| Crystal | Space group | Functional | Estimated E_g (direct) [eV] |
|---|---|---|---|
| Mg6B3Sb6P | R3c, No. 161 | ML-HSE06+D3 | 1.19 |
| RbScPo2 | P1, No. 1 | ML-r²SCAN+rVV10 | 1.23 |
| Mg3CoCuS5 | P21, No. 4 | ML-DFT (r2SCAN) | 0.90 |
| FeIrO3 | P-3, No. 147 | ML-r²SCAN+U | 0.85 |